Estimated by a model fitted to DFT

We ran ML-predicted r2SCAN meta-GGA on Cu diffusing interstitially in Sc2O3 in Ia-3 (bixbyite, charge state +1) and found that its migration barrier is 1.07 eV.
When Fe diffusing interstitially in SnO in P4/nmm (tetragonal, charge state +1) is calculated with ML-estimated HSE06 hybrid DFT, the migration barrier is 0.51 eV.